Gd$_3$LaO$_6$ [R-3] by ML-GW (G0W0 from r2SCAN) -> predicted direct band gap with SOC 5.8 eV
TiPd$_6$In [P4/mmm] by ML-r2SCAN -> volume-normalised absorption cross-section of a small spherical particle in water over 400–700 nm 10 μm²/μm³